a-SiO2-Ta2O5-Al2O3-Sc2O3 (21.5 mol% Ta2O5, 16.9 mol% Al2O3 and 15.4 mol% Sc2O3, balance SiO2) / ML-r²SCAN (remark: a learned potential made the glass) / energy of formation per atom -3.11 eV atom⁻¹
Ga32S47Se (space group C2) / ML-B3LYP / predicted VBM–CBM gap 3.15 eV
La3MnN5 (space group I4/mcm), V_N[0] center, N-rich / ML-r²SCAN+rVV10 / E_f 0.44 eV
Zn4TeSe3 (space group R3m), N on Se's site, in the growth that favours it most / ML-r²SCAN+rVV10 with HSE06 band edges (remark: further charges may be stable) / defect formation energy at mid-gap 1.41 eV
amorphous Ga2O3/SiO2-doped ZnO (10.5 mol% Ga2O3 and 3.3 mol% SiO2) / ML-r²SCAN (remark: a learned potential made the glass) / static relative permittivity 11.8
ZrRu2/AlP(001) stack / ML-r²SCAN / interfacial energy per unit area (γ_int) 0.39 J m-2
SrHfZn10Ge2Ir8 (space group Im-3m), (321) surface / ML-r²SCAN / E_surf 1.51 J m-2
Ta3Hf/amorphous Al2O3, interfacial oxygen 4.5 nm⁻² / ML-r²SCAN (remark: a learned potential made the glass) / unrelaxed interfacial separation energy per unit area 2.63 J m-2
MgCr3Fe8 (space group P3m1) / ML-r²SCAN / modulus of rigidity 77 GPa
Zr (space group Im-3m), Ga in dilute solid solution / ML-r²SCAN / dissolution energy from the elemental solute -0.92 eV
LiTl2AgSe4 (space group I-4), at 300 K / ML-r²SCAN+rVV10 / lattice thermal conductivity κ_pure of isotopically pure material 1.17 W m-1 K-1
K2NaTiOF5 (space group I4mm) / ML-r²SCAN / predicted VBM–CBM gap 4.55 eV
Si0.65625Ge0.28125Sn0.0625/Ge0.5625Si0.4375, pseudomorphic on Ge(001) / ML-HSE06+SOC (remark: this method failed a lab check) / conduction band lineup (Si0.4375Ge0.5625 measured from Si0.65625Ge0.28125Sn0.0625) 0.12 eV
Li6NCl3 (space group Ibca), V_Li center / ML-r²SCAN with HSE06 band edges (remark: further charges may be stable) / (-/0) thermodynamic transition level above the valence band edge 1.77 eV
CoO-terminated PtCoO2(01−11) with a Nb(110) overlayer / ML-r²SCAN+rVV10 (remark: this method failed a lab check) / work of separation 4.27 J m-2
Ge2ON2(110) slab (space group Pnnm) / ML-r²SCAN / E_surf 1.31 J m-2